Machine-learning estimates, not calculations

When half-Heusler LiAlGe(110)/tetragonal Pb₂ZrTiO₆(110) [perovskite (100)] is calculated with estimated r²SCAN+rVV10, the interface separation energy is 1.34 J m-2.
We ran estimated r²SCAN+rVV10 on Pm-3m SrTl(111) on I4/mcm TiSb2(112) and found that its interface separation energy is 1.52 J m-2.
We ran estimated r²SCAN+rVV10 on cubic LaMg₂(111)/trigonal BaMg₂Sb₂(0001) (remark: this method failed a lab check: work of separation) and found that its interface separation energy is 1.19 J m-2.
When tetragonal Cr₅B₃(001)/tetragonal Cu₂ZnGeSe₄(001) is calculated with estimated r²SCAN+rVV10 (remark: this method failed a lab check: work of separation), the interface separation energy is 3.39 J m-2.